Output of a DFT surrogate for materials that may not exist:

[ML-HSE] ordered Hg0.75Mg0.25O [R3m, rhombohedral]: estimated band gap E_g = 0.5 eV